- Ba2B3C15 (P63/mmc): ML-r2SCAN meta-GGA ε′(633 nm) 0.3
- Ca4MgGaCu4 (P2/m): ML-r2SCAN meta-GGA ε′(633 nm) -11.5
- Pt5GeAs (P4/mmm): ML-r2SCAN meta-GGA ε′(633 nm) 6.8
- V2Y3Ga (R3m): ML-r2SCAN meta-GGA ε′(633 nm) 3.3
- YSr6In (C2/m): ML-r2SCAN meta-GGA ε′(633 nm) -6.8
- LiCuGa2 (Fm-3m): ML-r²SCAN+rVV10 ε′(633 nm) -20.2
- LaIrSi (P4/nmm): ML-r2SCAN meta-GGA ε′(633 nm) 5.3
- Y2MgRh (P4/mmm): ML-r2SCAN meta-GGA ε′(633 nm) -2.2
- Pd9CuSb2 (P4/mmm): ML-r2SCAN meta-GGA ε′(633 nm) -9.1
- La3Cu7Ag2 (R-3m): ML-r2SCAN meta-GGA ε′(633 nm) -8.2
- Mg2Al3Ag3Sn4 (Fmm2): ML-r2SCAN meta-GGA ε′(633 nm) -18.4
- Sr2Pt3InAl4 (P-4m2): ML-r2SCAN meta-GGA ε′(633 nm) -10.1
- Ti2VPd (P4/mmm): ML-r2SCAN meta-GGA ε′(633 nm) -2.7
- LuRh4S8 (R-3m): ML-r2SCAN meta-GGA ε′(633 nm) 13.8
- YNi2Al3 (P6/mmm): ML-r2SCAN meta-GGA ε′(633 nm) 0.9
- Ba2MoRh (P4/mmm): ML-r2SCAN meta-GGA ε′(633 nm) 2.2
- SrAu10Sc2 (Fmmm): ML-r2SCAN meta-GGA ε′(633 nm) -7.9
- ThGe12Pt27 (Cm): ML-r2SCAN meta-GGA ε′(633 nm) 0.8
- La2PdRe2 (C2/m): ML-r2SCAN meta-GGA ε′(633 nm) 2.1
- Ca3Y2Mg4Zn4Sn6Rh4 (R-3m): ML-r2SCAN meta-GGA ε′(633 nm) 2.9
- Sr2MgRh4Ge3 (P-4m2): ML-r2SCAN meta-GGA ε′(633 nm) -3.2
- Sc2Au3In (P-3m1): ML-r2SCAN meta-GGA ε′(633 nm) -4.7
- Sr2MgPtO6 (C2/c): ML-r2SCAN meta-GGA ε′(633 nm) 1.3
- HfCoRh2 (P4/mmm): ML-r2SCAN meta-GGA ε′(633 nm) 11.1